{"formula": "Nd2O7Ti2", "sg": "I4_1/a, tetragonal", "xc": "ML-r2SCAN+U and HSE06", "strongest infrared line [cm-1]": 274}
{"formula": "BaIn2Se4", "sg": "I-42d, tetragonal", "xc": "ML-r2SCAN+rVV10 and r2SCAN", "strongest infrared line [cm-1]": 170}